Estimated by a model fitted to DFT

[ML-estimated r2SCAN+rVV10] rock-salt TbN(100)/rhombohedral BaSnF6(01-12) interface: interface separation energy = 0.99 J/m²
[ML-estimated r2SCAN+rVV10] orthorhombic Nb5B6(010)/orthorhombic GaO2H(100) interface (remark: this method failed a lab check: work of separation): interface separation energy = 2.09 J/m²
[ML-estimated r2SCAN+rVV10] hexagonal ScB2(10-11)/cubic VN(100) interface: interface separation energy = 2.59 J/m²
[ML-estimated r2SCAN+rVV10] I4/mcm W2B(101) on Fm-3m HgPo(100): interface separation energy = 2.27 J/m²
[ML-estimated r2SCAN+rVV10] orthorhombic Ag2BaSnSe4(001)/orthorhombic TlAgTe(100) interface: interface separation energy = 0.42 J/m²
[ML-estimated r2SCAN+rVV10] tetragonal Ta4N5(001)/cubic Mo3Ga(100) interface: interface separation energy = 3.58 J/m²
[ML-estimated r2SCAN+rVV10] orthorhombic SrSn(111)/B2 VTc(100) interface: interface separation energy = 2.6 J/m²
[ML-estimated r2SCAN+rVV10] film of Ni(111) on TiSi2(111) (C54 type) (remark: this method has passed no lab check, and failed one on pairs that react): work of interfacial separation per unit area = 3.89 J/m²
[ML-estimated r2SCAN+rVV10] cubic ZrIr3(111)/orthorhombic BaTiO3(100) interface (remark: this method failed a lab check: work of separation): interface separation energy = 1.98 J/m²
[ML-estimated r2SCAN+rVV10] cubic InP(110)/cubic Rb2SnCl6(110) interface: interface separation energy = 0.3 J/m²
[ML-estimated r2SCAN+rVV10] film of RuAl(110) on Sn-terminated orthorhombic perovskite-structured CaSnO3(010) (remark: this method failed a lab check: a work of adhesion's change between two substrates): work of interfacial separation per unit area = 2.4 J/m²
[ML-estimated r2SCAN+rVV10] R-3m Ba2NF(0001) on I4/mcm TlInSe2(100): interface separation energy = 0.52 J/m²
[ML-estimated r2SCAN+rVV10] rock-salt InTe(110)/tetragonal LaCuOSe(100) interface (remark: this method failed a lab check: work of separation): interface separation energy = 0.67 J/m²
[ML-estimated r2SCAN+rVV10] trigonal HfSe2(0001)/trigonal MgBr2(0001) interface: interface separation energy = 0.22 J/m²
[ML-estimated r2SCAN+rVV10] tetragonal TaAs(001)/rock-salt LiH(100) interface (remark: this method failed a lab check: work of separation): interface separation energy = 0.31 J/m²
[ML-estimated r2SCAN+rVV10] P63/mmc Lu(10-11) on Pm-3m MgAg(111): interface separation energy = 2.53 J/m²